Machine-learning estimates, not calculations

monoclinic HfO2 (space group P21/c), Lu on Hf's site next to interstitial O by surrogate HSE06 hybrid DFT (remark: shallow levels aren't counted) → transition level below conduction band (0/-1) 4.47 eV